Machine-learning estimates, not calculations

ZrTe3(001) [P21/m] on top of PtIn2(111) [Fm-3m] was studied in surrogate r²SCAN+rVV10, where its work of separation equals 0.7 J/m².

Cmcm ScGe2(021) on Cmcm AgCuS(110) was studied in surrogate r²SCAN+rVV10 (remark: this method failed a lab check: work of separation), where its work of separation equals 1.4 J/m².

Within surrogate r²SCAN+rVV10, Pm-3m CoAl(110) on I4/mcm W5Si3(110) is found to have a work of separation of 4.2 J/m².

Within surrogate r²SCAN+rVV10, CsICl2(12-32) [R-3m] on top of La2O2Te(101) [I4/mmm] is found to have a work of separation of 0.7 J/m².

Within surrogate r²SCAN+rVV10, HfIr3(111) [Pm-3m] on top of As(0001) [R-3m] is found to have a work of separation of 2.4 J/m².

Sb(0001) [R-3m] on top of YSi(010) [Cmcm] was studied in surrogate r²SCAN+rVV10, where its work of separation equals 1.2 J/m².

Within surrogate r²SCAN+rVV10, Zr(10-11) [P63/mmc] on top of NiGe(001) [Pnma] is found to have a work of separation of 4.4 J/m².

Within surrogate r²SCAN+rVV10, Nb3Sn(110) [Pm-3n] on top of RbNdO2(10-14) [R-3m] (remark: this method failed a lab check: work of separation) is found to have a work of separation of 1.4 J/m².

Within surrogate r²SCAN+rVV10, Pm-3m Sr3BiN(110) on R3m GeTe(11-20) is found to have a work of separation of 1 J/m².

Within surrogate r²SCAN+rVV10, LiH(100) [Fm-3m] on top of AgGaS2(101) [I-42d] is found to have a work of separation of 0.7 J/m².

Fd-3m ScNi2(111) on Pnnm CaBr2(110) was studied in surrogate r²SCAN+rVV10 (remark: this method failed a lab check: work of separation), where its work of separation equals 0.7 J/m².

Within surrogate r²SCAN+rVV10, Na(110) [Im-3m] on top of PtSe2(0001) [P-3m1] is found to have a work of separation of 1.1 J/m².

Within surrogate r²SCAN+rVV10, Mo(110) [Im-3m] on top of Si3N4(10-10) [P31c] (remark: this method failed a lab check: work of separation) is found to have a work of separation of 3.7 J/m².

Pnma Ni2Si(100) on Fm-3m Pd(111) was studied in surrogate r²SCAN+rVV10, where its work of separation equals 4.2 J/m².

Within surrogate r²SCAN+rVV10, ZrMo2(100) [Fd-3m] on top of VIr3(100) [Pm-3m] is found to have a work of separation of 5.9 J/m².

Within surrogate r²SCAN+rVV10, TmMg(100) [Pm-3m] on top of Ba2ZnO3(001) [C2/c] (remark: this method failed a lab check: work of separation) is found to have a work of separation of 1.5 J/m².